Output of a DFT surrogate for possibly hypothetical materials.

ML-r²SCAN predicts that the (10-12) surface of TlScMo2O8 in P-3m1 has an occupied surface-state level above the bulk VBM of 0.349 eV. ML-r²SCAN predicts that the (02-21) surface of F3LiMg in R3c has an occupied surface-state level above the bulk VBM of 0.80 eV. ML-r2SCAN+rVV10 gives the (110) surface of Cl6K2S in Fm-3m an occupied surface-state level above the bulk VBM of 0.119 eV. ML-r²SCAN gives the (110) surface of Li2La2Ti3O10 in I4/mmm an occupied surface-state level above the bulk VBM of 0.240 eV. ML-r²SCAN gives the (101) surface of InFeN2 in I-42d an occupied surface-state level above the bulk VBM of 0.284 eV. ML-r²SCAN predicts that the (110) surface of strontium acetylide (SrC2) in C2/c has an occupied surface-state level above the bulk VBM of 0.325 eV. ML-r²SCAN gives the (010) surface of Ba15Zn3Co2TeO24 in P21/c an occupied surface-state level above the bulk VBM of 0.206 eV. ML-r²SCAN predicts that the (100) surface of O7Ti2Tl2 in C2/m has an occupied surface-state level above the bulk VBM of 0.296 eV. ML-r2SCAN+rVV10 predicts that the (100) surface of rubidium gallium tetrachloride (RbGaCl4) in Pnma has an occupied surface-state level above the bulk VBM of 0.340 eV. ML-r²SCAN predicts that the (100) surface of BiLaO3 in Pnma has an occupied surface-state level above the bulk VBM of 0.168 eV. ML-r²SCAN gives the (010) surface of magnesium diarsenate (Mg2As2O7) in C2/m an occupied surface-state level above the bulk VBM of 0.290 eV. ML-r²SCAN predicts that the (001) surface of FrLi3GeO4 in P-1 has an occupied surface-state level above the bulk VBM of 0.223 eV. ML-r²SCAN predicts that the (100) surface of Cu2O9V3 in P21 has an occupied surface-state level above the bulk VBM of 0.132 eV. ML-r2SCAN+U gives the (110) surface of RbMnCl3 in Pm-3m an occupied surface-state level above the bulk VBM of 0.327 eV. ML-r2SCAN+U gives the (10-12) surface of Ba3Ge2O9Ti in P63/mmc an occupied surface-state level above the bulk VBM of 0.530 eV. ML-r²SCAN gives the (201) surface of Ba2O2Sb2Zn3 in P21 an occupied surface-state level above the bulk VBM of 0.172 eV. ML-r²SCAN predicts that the (010) surface of Ag3Hf2F14 in P-1 has an occupied surface-state level above the bulk VBM of 0.176 eV. ML-r²SCAN predicts that the (10-1) surface of BeHfO12Se3 in P-1 has an occupied surface-state level above the bulk VBM of 0.99 eV. ML-r²SCAN predicts that the (100) surface of ClHgSbSr in P4/nmm has an occupied surface-state level above the bulk VBM of 0.181 eV. ML-r²SCAN gives the (103) surface of Au2O9SrTa2 in I4/mmm an occupied surface-state level above the bulk VBM of 0.335 eV. ML-r²SCAN predicts that the (100) surface of Ga4GeS4 in Pa-3 has an occupied surface-state level above the bulk VBM of 0.449 eV. ML-r²SCAN predicts that the (001) surface of In2O6Sr3 in P-1 has an occupied surface-state level above the bulk VBM of 0.294 eV. ML-r²SCAN predicts that the (100) surface of BaLa2O7Ru in P21/c has an occupied surface-state level above the bulk VBM of 0.198 eV. ML-r²SCAN gives the (10-1) surface of Ca5MgO6 in C2/m an occupied surface-state level above the bulk VBM of 0.148 eV. ML-r2SCAN+U gives the (110) surface of CuCrO4 in Cmcm an occupied surface-state level above the bulk VBM of 0.308 eV. ML-r²SCAN predicts that the (10-1) surface of TmNbO4 in P2/c has an occupied surface-state level above the bulk VBM of 0.225 eV. ML-r2SCAN+U predicts that the (11-20) surface of Li2NaCrF6 in R-3m has an occupied surface-state level above the bulk VBM of 0.60 eV. ML-r²SCAN gives the (001) surface of lanthanum sesquioxide (La2O3) in Pbcn an occupied surface-state level above the bulk VBM of 0.196 eV. ML-r²SCAN predicts that the (001) surface of MgO2Sr in Pnma has an occupied surface-state level above the bulk VBM of 0.420 eV. ML-r²SCAN predicts that the (11-20) surface of calcium hydroxide chloride (Ca(OH)Cl) in P63mc has an occupied surface-state level above the bulk VBM of 0.412 eV. ML-r²SCAN gives the (100) surface of GeW2O8 in P213 an occupied surface-state level above the bulk VBM of 0.70 eV. ML-r2SCAN+U gives the (100) surface of GaMnO5Y in Pbam an occupied surface-state level above the bulk VBM of 0.463 eV.